# Approximate values from a learned model for real and hypothetical materials (not calculations)

Calculations on PbZrO₃(001) [Pbam]/InSe(0001) [R3m] with ML-r2SCAN+rVV10 with HSE06 band edges yield a valence band offset of the film with respect to the substrate of 0.0 eV.
Calculations on BAsO₄(100) [I-4]/MgO(100) [Fm-3m] with ML-r2SCAN+rVV10 with HSE06 band edges yield a valence band offset of the film with respect to the substrate of -4.6 eV.
With ML-r2SCAN+rVV10 with HSE06 band edges, we obtain for TeO₂(110) [P4₁2₁2]/HgBr₂(001) [Pnma] a valence band offset of the film with respect to the substrate of 0.6 eV.
Calculations on C2/c Y2SiO5(20-1) on Cmcm InBr(010) with ML-r2SCAN+rVV10 with HSE06 band edges yield a valence band offset of the film with respect to the substrate of -3.2 eV.
With ML-r2SCAN+rVV10 with HSE06 band edges, we obtain for LuTaO₄(010) [P2/c]/Si(111) [Fd-3m] a valence band offset of the film with respect to the substrate of -4.3 eV.
Calculations on Ga₂AsP(100) [P-4m2] [zincblende (110)]/MgTi₂O₅(001) [Cmcm] with ML-r2SCAN+rVV10 with HSE06 band edges yield a valence band offset of the film with respect to the substrate of 3.0 eV.
Calculations on R-3m BaSiF6(10-10) on Fm-3m HfO2(111) with ML-r2SCAN+rVV10 with HSE06 band edges yield a valence band offset of the film with respect to the substrate of -3.2 eV.
With ML-r2SCAN+rVV10 with HSE06 band edges, we obtain for ThSe₂(001) [Pnma]/BaAgP(10-10) [P6₃/mmc] a valence band offset of the film with respect to the substrate of -1.0 eV.